formula & symmetry & case & method & valence band maximum below the vacuum level [eV] \\
\hline
kesterite Ag$_2$CdSnS$_4$ & - & (112) surface & ML-r2SCAN+rVV10 & 5.9 \\
CsPbZrTaO$_6$ & R3m & (11$\bar{2}$0) surface & ML-DFT (r2SCAN) & 5.7 \\
Hf$_2$TaO$_2$N$_3$ & Cmcm & (101) surface & ML-DFT (r2SCAN) & 5.6 \\
Ca$_3$MnAg$_2$Ge$_4$S$_{10}$ & P2$_1$ & (10$\bar{2}$) surface & ML-DFT (r2SCAN) & 5.1 \\
Be$_2$GeSiN$_4$ & Pc & (201) surface & ML-DFT (r2SCAN) & 5.8 \\
Ba$_3$Sr$_3$In$_4$F$_{24}$ & P2$_1$3 & (100) surface & ML-DFT (r2SCAN) & 7.8 \\
trisodium phosphate & I$\bar{4}$2m & (101) surface & ML-DFT (r2SCAN) & 4.7 \\
strontium metaantimonate & Pbcn & (010) surface & ML-DFT-PBEsol & 6.6 \\
C$_2$O$_5$F$_2$ & P4$_1$2$_1$2 & (110) surface & ML-DFT (r2SCAN) & 9.0 \\
Fr$_2$Mg$_3$S$_4$ & P$\bar{6}$2m & (10$\bar{1}$0) surface & ML-r2SCAN+rVV10 & 4.0 \\
BaPbTi2O6 & P4mm & (001) surface & ML-DFT (r2SCAN) & 4.7 \\
In3AsSe3 & Cm & (010) surface & ML-DFT (r2SCAN) & 5.6 \\